Estimated by a model fitted to DFT

PdGe (101) (Pnma) covered by ScNi₂ (111) (Fd3̄m)
functional: surrogate r2SCAN+rVV10
work of separation: 3.33 J/m2

NaBr (110) (Fm3̄m) covered by Ir₃Ge₇ (100) (Im3̄m)
functional: surrogate r2SCAN+rVV10
remark: this method failed a lab check: work of separation
work of separation: 0.51 J/m2

Tl₂PtCl₆ (111) (Fm3̄m) covered by Zn (0001) (P6₃/mmc)
functional: surrogate r2SCAN+rVV10
remark: this method failed a lab check: work of separation
work of separation: 0.61 J/m2

Pm-3m NbIr3(100) on P-4m2 Si3Ge(110) [diamond structure (100)]
functional: surrogate r2SCAN+rVV10
remark: this method failed a lab check: work of separation
work of separation: 4.55 J/m2

Mo₃Si (100) (Pm3̄n) covered by Ta (100) (Im3̄m)
functional: surrogate r2SCAN+rVV10
work of separation: 4.85 J/m2

P63/mmc Ti2AlN(0001) on Pm-3m YZn(111)
functional: surrogate r2SCAN+rVV10
work of separation: 3.58 J/m2

CoAl (100) (Pm3̄m) covered by LaMg (110) (Pm3̄m)
functional: surrogate r2SCAN+rVV10
work of separation: 3.94 J/m2

V₃B₄ (110) (Immm) covered by Ta (100) (Im3̄m)
functional: surrogate r2SCAN+rVV10
work of separation: 4.79 J/m2

P42/mnm IrO2(110) on Fm-3m Pt(100)
functional: surrogate r2SCAN+rVV10
work of separation: 2.43 J/m2

AgYTe₂ (101) (P4̄2₁m) covered by PtSi (101) (Pnma)
functional: surrogate r2SCAN+rVV10
remark: this method failed a lab check: work of separation
work of separation: 1.44 J/m2

SrMg₂Bi₂ (101̄1) (P3̄m1) covered by AuSn₄ (110) (Ccce)
functional: surrogate r2SCAN+rVV10
remark: this method failed a lab check: work of separation
work of separation: 0.6 J/m2

Cmcm Hf3AlN(021) on P6/mmm ThIr5(10-10)
functional: surrogate r2SCAN+rVV10
work of separation: 5.57 J/m2

HgF₂ (110) (Fm3̄m) covered by LiBr (100) (Fm3̄m)
functional: surrogate r2SCAN+rVV10
work of separation: 0.98 J/m2

TaC (100) (Fm3̄m) covered by FePt (100) (P4/mmm)
functional: surrogate r2SCAN+rVV10
work of separation: 3.26 J/m2

I4/mcm Ba3TiS5(001) on P213 ZrOS(100)
functional: surrogate r2SCAN+rVV10
work of separation: 1.56 J/m2

BaTiSi₃O₉ (0001) (P6̄c2) covered by MoS₂ (0001) (R3m)
functional: surrogate r2SCAN+rVV10
work of separation: 0.35 J/m2

Cmcm YSi(001) on Pnma Sr3GeO(010)
functional: surrogate r2SCAN+rVV10
remark: this method failed a lab check: work of separation
work of separation: 1.15 J/m2

P63/mmc NiSb(10-11) on F-43m CuI(100)
functional: surrogate r2SCAN+rVV10
remark: this method failed a lab check: work of separation
work of separation: 0.99 J/m2

Pm-3m CsHgF3(100) on P63mc MgTe(10-10)
functional: surrogate r2SCAN+rVV10
work of separation: 1.51 J/m2

R3m InSe(0001) on Ibam Ba2ZnSb2(011)
functional: surrogate r2SCAN+rVV10
work of separation: 0.32 J/m2

CoSi₂ (111) (Fm3̄m) covered by K (111) (Im3̄m)
functional: surrogate r2SCAN+rVV10
work of separation: 1.24 J/m2

V₂GaC (0001) (P6₃/mmc) covered by PdSb₂ (111) (Pa3̄)
functional: surrogate r2SCAN+rVV10
work of separation: 3.33 J/m2

P3121 Te(10-10) on Cmcm SnSe(010)
functional: surrogate r2SCAN+rVV10
work of separation: 0.35 J/m2

C2/m Ni3Sn4(100) on P21/m MoTe2(001)
functional: surrogate r2SCAN+rVV10
work of separation: 1.04 J/m2

BaS (100) (Fm3̄m) covered by CuNbO₃ (110) (C2/m)
functional: surrogate r2SCAN+rVV10
work of separation: 0.96 J/m2

Pnma PtSi(100) on P63/mmc Ti2AlN(0001)
functional: surrogate r2SCAN+rVV10
work of separation: 4.44 J/m2

TaNi₃ (001) (Pmmn) covered by LaRh (010) (Cmcm)
functional: surrogate r2SCAN+rVV10
work of separation: 2.95 J/m2

Ba₃P₄ (100) (Fdd2) covered by Er (0001) (P6₃/mmc)
functional: surrogate r2SCAN+rVV10
remark: this method failed a lab check: work of separation
work of separation: 2.23 J/m2

CrO₂ (110) (P4₂/mnm) covered by NdHg (100) (Pm3̄m)
functional: surrogate r2SCAN+rVV10
work of separation: 3.92 J/m2

BaTiO₃ (100) (P4mm) covered by SrZrO₃ (110) (Pm3̄m)
functional: surrogate r2SCAN+rVV10
work of separation: 1.57 J/m2

K₂Se (111) (Fm3̄m) covered by InSb (100) (F4̄3m)
functional: surrogate r2SCAN+rVV10
work of separation: 0.46 J/m2

Ca(001) on Sn-ended Ti2SnC(0001) (211 MAX structure)
functional: surrogate r2SCAN+rVV10
remark: this method has passed no lab check, and failed one on pairs that react
work of separation: 2.17 J/m2